About these data: all values are estimated by a machine-learned model of the named method and are neither calculated nor measured. Some random noise has been added.

Here the work of adhesion (energy per area to part the interface into relaxed surfaces, leaving the impurity where the energy is lower) for the Pd(111)/ZnWO4(010) (wolframite structure) boundary decorated with 2.2 F atoms per square nanometre (remark: this method failed a lab check: a work of adhesion's change between two substrates) is given by ML-estimated r2SCAN+rVV10 as 0.7 J/m^2.
The ML-estimated r2SCAN+rVV10 value of the relaxed work of separation (impurity left on the energetically preferred surface) for Nb(110) on NaCl(110) (rock salt structure) with H impurities at 5.3e14 cm⁻² between them (remark: this method failed a lab check: a work of adhesion's change between two substrates) is 0.80 J/m^2.
ML-estimated r2SCAN meta-GGA impurity-modified work of separation for In(101)/VSi-terminated V3Si(001) (A15 structure) with F at 3/4 monolayer coverage between film and substrate (remark: not checked against measurements): 0.4 J/m^2.
As for AlN(11-20) (wurtzite structure) coated with Re(0001), with Al at 1/2 monolayer coverage at the boundary (remark: not checked against measurements), the work of separation (relaxed separated slabs minus the joined interface, per unit area, with the impurity on its preferred side) with ML-estimated r2SCAN meta-GGA comes out at about 2.34 J/m^2.
Evaluating the relaxed separation work for the Au(111)/SrO(001) (rock salt structure) interface after the addition of 10.6 atoms of Zr per square nanometre (remark: this method failed a lab check: a work of adhesion's change between two substrates) with ML-estimated r2SCAN+rVV10 gives about 1.9 J/m^2.
The relaxed separation work that ML-estimated r2SCAN+rVV10 assigns to the Pd(111)/MoO2(-101) (tugarinovite structure) interface with 7.4 atoms/nm² of N (remark: this method has passed no lab check, and failed one on pairs that react) is about 1.4 J/m^2.
For the relaxed interfacial work of separation for O-terminated PdCoO2(0001) (delafossite structure) covered first with Al at 0.45 monolayer coverage and then with Pt(001) (remark: not checked against measurements), the ML-estimated r2SCAN meta-GGA value is 3.5 J/m^2.
Using ML-estimated r2SCAN meta-GGA, we find that the relaxed film-substrate work of separation for Cu(111) on NiSi(011) (MnP structure) with 6.0 atoms/nm² of Cl trapped beneath the film (remark: not checked against measurements) is 0.2 J/m^2.
The ML-estimated r2SCAN+rVV10 work of separation (relaxed, with the impurity staying on whichever surface gives the lower energy) for Pt(111) on HfO2(001) (baddeleyite structure) with C at 1/3 monolayer coverage where the two meet (remark: this method failed a lab check: a work of adhesion's change between two substrates) is about 1.1 J/m^2.
The interfacial work of separation (both surfaces relaxed, impurity retained by the one that binds it more strongly) that ML-estimated r2SCAN+rVV10 assigns to Pd(001) deposited over 1/2 ML of O on RuO2(110) (rutile structure) (remark: this method has passed no lab check, and failed one on pairs that react) is 2.3 J/m^2.
Our ML-estimated r2SCAN+rVV10 estimate of the relaxed interfacial work of separation for B-terminated VB2(0001) (aluminium diboride structure) covered first with 5.6 atoms of F per square nanometre and then with Ag(111) (remark: this method has passed no lab check, and failed one on pairs that react) is 1.06 J/m^2.
The ML-estimated r2SCAN+rVV10 impurity-modified work of separation for W(110) on YF3(001) (β-YF3 structure) with a sheet density of 5.7e14 Si atoms per cm² between them (remark: this method failed a lab check: a work of adhesion's change between two substrates) is about 0.65 J/m^2.
For reference, the ML-estimated r2SCAN meta-GGA relaxed separation energy per unit area for a layer of Al(111) on a substrate of Si3N4(10-10) (β-silicon nitride structure) with 1.1e15 atoms/cm² of B sandwiched between them (remark: not checked against measurements) is about 1.46 J/m^2.
Going by ML-estimated r2SCAN meta-GGA, the work of adhesion (energy per area to part the interface into relaxed surfaces, leaving the impurity where the energy is lower) for an overlayer of Au(001) on V-terminated VB2(0001) (aluminium diboride structure) with 2.2 atoms of Cl per square nanometre at the buried interface (remark: not checked against measurements) should be 2.70 J/m^2.
For Pd(111) in contact with BeO(10-10) (wurtzite structure) across an interface containing 4.3 O atoms per square nanometre (remark: not checked against measurements), we find the ML-estimated r2SCAN meta-GGA work of adhesion (energy per area to part the interface into relaxed surfaces, leaving the impurity where the energy is lower) to be 0.8 J/m^2.
What does ML-estimated r2SCAN meta-GGA give for the work of separation after relaxation of Pd(001) on VB(101) (CrB structure) with 7.4 atoms of S per square nanometre where the two meet (remark: not checked against measurements)? about 1.6 J/m^2.
Estimated relaxed work of separation (impurity left on the energetically preferred surface) for a film of Rh(111) on Al2O3(0001) (corundum structure) with Ti at 1/2 monolayer coverage at the interface (remark: not checked against measurements) (ML-estimated r2SCAN meta-GGA): 2.3 J/m^2.
